Surrogate-model predictions

- P-3m1 SrMg2As2(0001) on P63/mmc K3P(10-10): ML-r2SCAN+rVV10 work of separation 0.5 J m-2
- Fm-3m SrF2(110) on I4/mcm TlInSe2(211): ML-r2SCAN+rVV10 work of separation 0.41 J m-2
- MnSb (10$\bar{1}$0) deposited on MgWO$_4$ (110): ML-r2SCAN+rVV10 (remark: this method failed a lab check: work of separation) work of separation 0.57 J m-2
- NiSb (10$\bar{1}$1) deposited on CuAu (001): ML-r2SCAN+rVV10 work of separation 3.1 J m-2
- LaS (100) deposited on CuAu$_3$ (111): ML-r2SCAN+rVV10 work of separation 1.94 J m-2
- Fm-3m Co2MnSi(110) on Fm-3m Rh(100): ML-r2SCAN+rVV10 work of separation 4.81 J m-2
- MgTe (11$\bar{2}$0) deposited on Bi$_2$TeO$_6$ (010): ML-r2SCAN+rVV10 work of separation 1.39 J m-2
- V$_3$Si (110) deposited on NaH (100): ML-r2SCAN+rVV10 (remark: this method failed a lab check: work of separation) work of separation 1.07 J m-2